The numbers that follow are not calculations or measurements: all are machine-learned estimates of what the specified method would give. Some random noise has been added.

According to ML-estimated HSE06, the defect-defect binding energy for the nearest-neighbour pair of the Ag interstitial and interstitial O in SiGe (remark: all defects neutral) equals 0.7 eV.
Note that the ML-estimated HSE06 interstitial-to-cluster binding energy for an extra Pt atom between lattice sites trapped by the Te4V cluster in Ge (Fd-3m) (remark: all defects neutral) is 0.8 eV.
Property: defect-pair binding energy; system: the Al-on-Ge substitution in the first coordination shell of substitutional Cd on the Si site in SiGe, ordered as zinc blende (the real alloy is random) (remark: all defects neutral); ML-estimated HSE06 value: 0.6 eV.
The ML-estimated HSE06 value of the pair binding energy for Pt on the Ge sublattice directly beside substitutional Zr on the Si site in SiGe, ordered as zinc blende (the real alloy is random) (remark: all defects neutral) is 1.3 eV.
Using ML-estimated HSE06, we find that the neutral-state binding energy for germanium with one Fe atom in an interstitial position sitting right next to one Cd atom in place of a host Ge atom is 1.6 eV.
With exchange and correlation described by ML-estimated HSE06, the interstitial binding energy (relative to the existing neutral cluster and a distant neutral interstitial, positive if bound) for an extra Na atom between lattice sites trapped by a cluster of four Zn substituted next to a vacancy in silicon is 2.6 eV.
The table lists the ML-estimated HSE06 pair binding strength (energy by which the neutral pair lies below its separate neutral constituents) for the nearest-neighbour pair of an extra Fe atom between lattice sites and Be on a host lattice site in Ge as 1.8 eV.
With ML-estimated HSE06, the association energy (energy released on pairing, with all species neutral) for the nearest-neighbour pair of the Al_Ge substitutional defect and an interstitial S atom in SiGe (F-43m) is 0.7 eV.
For a system consisting of the Fe_i defect in the first coordination shell of the Al interstitial in SiGe, ordered as zinc blende (the real alloy is random), the ML-estimated HSE06 neutral-pair binding energy (positive when the pair is more stable than its separate neutral parts) is 1.5 eV.
Note that the ML-estimated HSE06 pair binding energy (neutral charge states, negative if unbound) for a defect pair in SiGe with a single Be atom replacing Ge next to Hf substituting for Ge is about 0.4 eV.
If you need the association energy (energy released on pairing, with all species neutral) for the 1NN complex of a substitutional P atom with a substitutional Zn atom in Si (Fd-3m), ML-estimated HSE06 gives about 1.8 eV.
